At the ML-HSE06 hybrid DFT level, a substitutional strontium impurity at the barium site (Sr_Ba) in orthorhombic Zn2BaS3 in Imm2 (remark: further charges may be stable) shows a trap level E_t − E_v (0/+) of 0.01 eV.
At the ML-HSE06 hybrid DFT level, a substitutional vanadium impurity at the bismuth site in rhombohedral Bi2Se2S in R-3m (remark: further charges may be stable) shows a trap level E_t − E_v (0/+) of 0.05 eV.
At the ML-r²SCAN with HSE06 band edges level, a substitutional chlorine impurity at the oxygen site (Cl_O) in trigonal ordered Mg0.2Zn0.8O in P3m1 (remark: further charges may be stable) shows a trap level E_t − E_v (0/+) of 2.67 eV.
At the ML-HSE06 hybrid DFT level, interstitial Te in YGaTeO6 in P21 (remark: further charges may be stable) shows a trap level E_t − E_v (0/+) of 3.29 eV.
According to ML-HSE06 hybrid DFT, a substitutional chromium impurity at the magnesium site (Cr_Mg) in monoclinic ordered Mg0.125Zn0.875O in Cm (remark: further charges may be stable) has a trap level E_t − E_v (0/+) of 2.56 eV.
According to ML-r²SCAN with HSE06 band edges, B on Ga's site in Ga4B6O15 in R3 (remark: further charges may be stable) has a trap level E_t − E_v (0/+) of 1.44 eV.
According to ML-HSE06 hybrid DFT, a selenium-on-bismuth antisite defect (Se_Bi) in tetragonal BiCuSe2 in I-42d (remark: further charges may be stable) has a trap level E_t − E_v (0/+) of 0.29 eV.
At the ML-r²SCAN with HSE06 band edges level, a substitutional bismuth impurity at the zinc site (Bi_Zn) in monoclinic Zn3Ag2F8 in C2/m (remark: further charges may be stable) shows a trap level E_t − E_v (0/+) of 3.01 eV.